ML estimates

- monoclinic Ti12Zn3CuAs6Pd2 in C2: ML-r2SCAN cohesive energy per atom 4.46 eV atom⁻¹
- tetragonal Y2Rh2Sn in P4/mbm: ML-r2SCAN dip reflectance 51.6 %
- CaInNb2O6 in Fm-3m: ML-r2SCAN volume per atom 13.0 Å³ per atom
- film of SrCl2 (111) [Fm-3m] on BaSe3 (101) [P-421m], coincidence cell 2: ML-r²SCAN+rVV10 with HSE06 band edges conduction band step from BaSe3 to SrCl2 2.24 eV
- monoclinic Ba2SnPd3S3 in Cc: ML-r²SCAN+rVV10 average phonon frequency ⟨ω⟩ 144 1/cm
- orthorhombic cesium fluoborate in Pnma, silicon atom occupying a boron lattice site (Si_{B}): ML-r²SCAN with HSE06 band edges (remark: further charges may be stable) E_CBM - E(+/0) 3.01 eV
- TiAl (101) on top of NaCl (001): ML-r²SCAN+rVV10 interfacial separation 2.72 angstrom
- cubic Ba5Nb6O18 in Im-3: ML-r2SCAN atomization energy per atom with SOC 6.57 eV atom⁻¹